Surrogate-model predictions

Ga(010) on Ta-ended Ta2AlC(0001) (211 MAX structure) by ML-predicted r²SCAN+rVV10 (remark: this method has passed no lab check, and failed one on pairs that react) => work of separation 3.82 J/m²
Fm-3m ErSb(100) on R-3m Ti5Al2C3(0001) by ML-predicted r²SCAN+rVV10 => work of separation 2.5 J/m²
P21/m ZrTe3(10-1) on Fd-3m NdPt2(110) by ML-predicted r²SCAN+rVV10 => work of separation 1.88 J/m²
VNi₃(101)/KPrO₂(0001) junction by ML-predicted r²SCAN+rVV10 (remark: this method failed a lab check: work of separation) => work of separation 0.69 J/m²
ZrTe(10-11)/Hf₅Ge₃(0001) junction by ML-predicted r²SCAN+rVV10 => work of separation 2.39 J/m²
Mo₂N(100)/Na₂Te(111) junction by ML-predicted r²SCAN+rVV10 (remark: this method failed a lab check: work of separation) => work of separation 0.6 J/m²
Pm-3m BaNbO3(110) on Fm-3m PtIn2(111) by ML-predicted r²SCAN+rVV10 => work of separation 0.98 J/m²
Gd₂BiO₂(101)/tetragonal MoO₂(100) junction by ML-predicted r²SCAN+rVV10 => work of separation 1.51 J/m²
LaSn₃(111)/hexagonal La(0001) junction by ML-predicted r²SCAN+rVV10 => work of separation 2.09 J/m²
Pnma Ir2Si(001) on I4/mcm Cr5B3(001) by ML-predicted r²SCAN+rVV10 => work of separation 5.28 J/m²
β-Co(110)/V₃Sb(110) junction by ML-predicted r²SCAN+rVV10 => work of separation 5.49 J/m²
CrB(010)/V₅Si₃(100) junction by ML-predicted r²SCAN+rVV10 => work of separation 5.06 J/m²
ErNiSb(110)/hexagonal BN(0001) junction by ML-predicted r²SCAN+rVV10 => work of separation 0.43 J/m²
BeS(100)/Ba₂ZrS₄(001) junction by ML-predicted r²SCAN+rVV10 => work of separation 1.31 J/m²
TaN(10-11) [P-62m]/RbSmS₂(11-20) junction by ML-predicted r²SCAN+rVV10 (remark: this method failed a lab check: work of separation) => work of separation 1.43 J/m²
F-43m GaAs(111)A on Amm2 La4O4Se3(100) by ML-predicted r²SCAN+rVV10 => work of separation 0.6 J/m²
BaWO₄(001)/BaMg₂Sb₂(0001) junction by ML-predicted r²SCAN+rVV10 => work of separation 0.69 J/m²
SnTe(110)/Cu₃NbSe₄(110) junction by ML-predicted r²SCAN+rVV10 => work of separation 0.61 J/m²
MgCu₂(110)/FeNi₃(110) junction by ML-predicted r²SCAN+rVV10 => work of separation 3.94 J/m²
Na(110) in contact with PbWO₄(101) by ML-predicted r²SCAN+rVV10 (remark: this method failed a lab check: a work of adhesion's change between two substrates) => work of separation 0.84 J/m²
ZrRh₃(100)/ZrPtGe(101) junction by ML-predicted r²SCAN+rVV10 => work of separation 4.35 J/m²
Bi₂Te₂S(0001)/hexagonal Si₃N₄(0001) junction by ML-predicted r²SCAN+rVV10 => work of separation 0.95 J/m²
Gd₂BiO₂(001)/ZnIn₂Te₄(100) junction by ML-predicted r²SCAN+rVV10 (remark: this method failed a lab check: work of separation) => work of separation 1.72 J/m²
Cu₂ZnSiS₄(010)/MgI₂(0001) junction by ML-predicted r²SCAN+rVV10 => work of separation 0.24 J/m²